In place of calculations or measurements, all entries below give a machine-learned model's estimate of what the named method would yield. Some random noise has been added.

ML-HSE06 predicts the association energy (energy released on pairing, with all species neutral) for Pt occupying one Si site as a nearest neighbour of Se substituting for Ge in SiGe, ordered as zinc blende (the real alloy is random) to be 1.82 eV.
Modelling Zr on the Si sublattice directly beside substitutional In on the Si site in SiGe, ordered as zinc blende (the real alloy is random) with ML-HSE06, one finds that the pair stabilization energy (energy saved by combining two neutral defects into a neutral complex) is 0.0 eV.
Question: For a single vanadium interstitial and interstitial Pd on neighbouring sites in SiGe (F-43m), what is the binding energy (drop in energy from two distant neutral defects to one neutral pair) in ML-HSE06? Answer: 1.0 eV.
ML-HSE06 defect-defect binding energy for the Ag interstitial with Zr at an interstitial site as its nearest neighbour in SiGe (F-43m) (remark: all defects neutral): 0.7 eV.
Modelling substitutional Sb on the Si site and the W_Si substitutional defect on neighbouring sites in SiGe (F-43m) (remark: all defects neutral) with ML-HSE06, one finds that the binding energy is 1.5 eV.
Checked the ML-HSE06 interstitial trapping energy (energy before capture minus energy after, neutral charge states throughout) for the complex formed when Hf at an interstitial site joins a complex of one vacancy and four Si on adjoining lattice sites in Ge and got 3.4 eV.
For the stepwise interstitial binding energy for a vacancy decorated with three Ga on adjacent substitutional sites in Si with the Mo interstitial attached (remark: all defects neutral), the ML-HSE06 value is 2.3 eV.
Checked the ML-HSE06 pair binding energy for the C_i defect next to substitutional In on the Si site in SiGe (remark: all defects neutral) and got 0.6 eV.
For the interstitial binding energy (relative to the existing neutral cluster and a distant neutral interstitial, positive if bound) of the vacancy-dopant cluster Ga2V in germanium with F at an interstitial site attached, ML-HSE06 yields about 2.5 eV.
